Estimates, from a fitted model

Columns: ML-estimated forbidden gap [eV]; ML-estimated thermal conductivity [W/(m K)]
NaBi0.94Sb0.06O2 is 2.52 1.5
Ba0.9Co0.1Te is 2.09 1.2
SrICl is 5.86 0.8
BaGa2O6 is 4.09 3.1
KAl0.17Te1.83O6 is 1.88 3.0
BaLi0.3Na0.7F3 is 9.81 1.9
Ca3.35Pr0.561Nd0.099Bi3 (I-43d) is 0.33 0.8
Ga1.7Cu0.14Se2.86 is 1.91 2.2
CsNbO6Se is 3.55 1.4
Si2Bi3S8Cl is 1.58 0.72
Ba1.8Eu1.2TiSe7 is 0.81 0.60
Mn2Si0.95Sn0.05S4 is 2.82 1.9
BAsS4 is 2.67 4.4
Sn7GeISe5 is 0.89 0.61
Ca2ClO6Sb3 (P2/c) is 3.36 1.6
CsV0.99As0.01Cu2S4 (Ama2) is 1.47 1.3
Se4Tm2Zn is 1.94 2.1
ordered InAgSe1.5S0.5 is 1.46 0.64
GeS1.96Se0.04 is 3.37 3.6
BaCuTi2O7 (Ama2) is 2.19 1.9
Cd0.9991V0.0009Se is 1.76 7.0
ClCr2Dy2O7Sc is 2.87 2.7
Te0.25Sn0.75I2 is 1.88 0.49
AsCdGaSe is 1.36 5.3
Cs0.75Rb0.25PbBr3 is 2.56 0.24
AsInO (P21/c) is 1.06 4.2
Ba2O2Rb2Se2Zn is 3.10 1.0
EuRbS4Si is 1.77 1.3
N7ScSi4Sr is 4.58 6.4
Pb0.96Cd0.04Te is 0.33 1.7
Al4GeC4 is 2.25 11
Bi3Ge2InSe8 (C2/m) is 0.71 0.59